Machine-learning estimates, not calculations

Crystal  System  Method  Remark  Result
polar orthorhombic HfO2  nearest-neighbor pair of Re substituting for Hf and F substituting for O  estimated HSE06  shallow levels aren't counted  ε(0/-1) measured down from the conduction band edge 1.38 eV
SiC  Ni_Si–V_Si complex carrying total charge +1, 3C  ML-predicted r2SCAN  -  diffusion barrier 4.78 eV